crystal	functional	remark	W_sep [J/m^2]
hexagonal Dy(10-10) on a monoclinic Y2GeO5(20-1) substrate	ML-r2SCAN+rVV10	this method failed a lab check	2.20